Learned estimates of DFT results for known or invented materials.

Ti4FeCoAgW [P3m1] by ML-DFT-r2SCAN → interband ε2 (2 eV) 24